# Learned estimates of DFT results for possibly hypothetical materials (not calculations)

Ti5Sn3 on 3C-SiC(001) | ML-DFT-r2SCAN | interfacial energy γ: 1.56 J m⁻²
nordenskiöldine (CaSn(BO3)2), N dopant on an O site | ML-r2SCAN with HSE06 band edges (remark: further charges may be stable) | trap level Et − Ev (0/−): 3.21 eV
Au (space group Fm-3m), dilute Ru solute | ML-DFT-r2SCAN | solution energy relative to the elemental solute: 1.41 eV
V2Ga5/CdSe(10-10) | ML-r2SCAN with HSE06 band edges (remark: this method failed a lab check) | n-type Schottky barrier height: -0.10 eV